Compound, Space group, Theory, Bulk modulus B0 [GPa]
cubic NaBaCoMnO₆, "F4̄3m, cubic", ML-r2SCAN, 149
monoclinic La₆V₃Ge₄Te₁₄, "C2/m, monoclinic", ML-r2SCAN+rVV10, 52